ML-r2SCAN+rVV10 predicts that Cu2WS4(001) with a BaZrO3(100) overlayer has an interface dipole of 0.35 eV.
ML-r2SCAN+rVV10 gives I4/mcm TlInSe2(110) on R-3 MgTiO3(0001) an interface dipole of 0.30 eV.